Learned estimates of DFT results for possibly hypothetical materials:

We ran ML-r2SCAN+rVV10 with HSE06 band edges on a tellurium-on-cadmium antisite defect in ordered CdTe0.5Se0.5 in #122 (remark: further charges may be stable) and found that its transition level above valence band (0/-1) is 1.42 eV.
We ran ML-DFT-r2SCAN on Ca2Pt3AuO10 in #63 and found that its bulk modulus is 157 GPa.
When Si3N4 in P-43m is calculated with ML-r2SCAN, quasi-harmonic to first order, the mean linear thermal expansion at 300 K by r2SCAN is 1.6 10⁻⁶/K.
When the In0.125Ga0.875As/Al0.1875Ga0.8125As heterojunction, (110) orientation, at the in-plane lattice constant of GaAs is calculated with ML-HSE06 + SOC (remark: this method failed a lab check), the hole barrier from the first layer into the second is 0.18 eV.
When amorphous In–Ga–Sn–O (32.1 at.% In, 6 at.% Ga, 1.6 at.% Sn and 60.3 at.% O) is calculated with ML-DFT-r2SCAN (remark: a learned potential made the glass), the static dielectric constant is 15.6.
When a missing selenium atom in Mg2CdSe3 in #9 is calculated with ML-DFT-HSE06 (remark: further charges may be stable), the transition level above valence band (0/-1) is 3.03 eV.
When a dilute Fe solute in alpha-wolfram is calculated with ML-DFT-r2SCAN, the heat of solution from its element is 0.96 eV.
When Tl2SnI4 in #65 is calculated with ML-DFT-HSE06, the estimated band gap is 2.28 eV.
When the (10-14) face of SrTh3N4 in #166 is calculated with ML-DFT-r2SCAN, the surface energy is 1.03 J/m².
We ran ML-DFT-r2SCAN on the Ni host with N solute at T = 400 K and found that its free energy of segregation to grain boundaries is -0.93 eV.
When the Au host with Pb solute at T = 450 K is calculated with ML-DFT-r2SCAN, the free energy of segregation to grain boundaries is -0.50 eV.
We ran ML-r2SCAN with HSE06's shift on amorphous Si–Ca–O (31.7 at.% Si, 2.4 at.% Ca and 65.9 at.% O) (remark: a learned potential made the glass; this method failed a lab check) and found that its estimated Tauc gap is 7.36 eV.
We ran ML-DFT-r2SCAN on Sr15Pd5O24 in R32 and found that its hole mass is 7.3 m_e.
When Hf3Ni/alumina is calculated with ML-DFT-r2SCAN (remark: a learned potential made the glass), the unrelaxed work of separation is 3.68 J/m².
When Ag18NiN6Se5O18 in #143 is calculated with ML-r2SCAN+U and PBEsol+U, the electronic permittivity is 6.88.
When the (110) face of Cr4Si3W15 in #147 is calculated with ML-DFT-r2SCAN, the surface energy is 3.17 J/m².
We ran ML-r2SCAN, quasi-harmonic to first order on FeIr5Ga6 in Pmma and found that its mean linear thermal expansion at 300 K by r2SCAN is 9.8 10⁻⁶/K.
When VPd3Be2 in #63 is calculated with ML-DFT-r2SCAN, the bulk modulus is 169 GPa.
When the VPt3/indium arsenide (110) contact is calculated with ML-DFT-r2SCAN, the interface energy is 0.62 J/m².
When Ga and Pr on each other's sites in Pr2GaAl2Ge in #25 (charge: 0) is calculated with ML-DFT-r2SCAN, the energy to exchange two nearby atoms is 3.95 eV.
When a face-centered cubic palladium (111)/cubic sodium fluoride (100) stack is calculated with ML-r2SCAN+rVV10 with HSE06 band edges (remark: this method failed a lab check), the electron barrier is 4.38 eV.
When Sc3Al6Ga2RuAu4 in P4/mmm is calculated with ML-DFT-r2SCAN, the shear modulus is 55 GPa.
When bilayer AsI3 is calculated with ML-r2SCAN+rVV10 (remark: this method failed a lab check), the work of separation is 0.209 J/m².
When interstitial Ca in Ca5Al2P6 in Pbam (in the growth that favours it most) is calculated with ML-r2SCAN with HSE06 band edges (remark: further charges may be stable), the formation energy with Fermi level in mid gap is 3.03 eV.
When a dilute Cu solute in elemental iron in #229 is calculated with ML-DFT-r2SCAN, the heat of solution from its element is 0.71 eV.
When Ba2Hf2MgTi3In2 in #38 is calculated with ML-DFT-r2SCAN, the shear modulus is 23.0 GPa.
We ran ML-DFT-HSE06 on the (110) face of gallium orthovanadate in #20 (from the bulk band edges) and found that its ionization potential is 9.70 eV.
When the lithium gallate (100)–aluminum (111) interface is calculated with ML-r2SCAN+rVV10 (remark: this method failed a lab check), the work of separation is 1.88 J/m².
We ran ML-DFT-r2SCAN on SrY3Rh8 in #160 and found that its plasma frequency is 3.97 eV.
When CsZr3Sc3Sn2Pt2 in #139 is calculated with ML-DFT-r2SCAN, the plasma frequency is 2.50 eV.
When CuAgGe in #62 is calculated with ML-DFT-r2SCAN, the energy of formation is 0.14 eV per atom.
We ran ML-DFT-r2SCAN on the (0001) face of AgRuF6 in #148 (from the bulk band edges) and found that its ionization potential is 7.75 eV.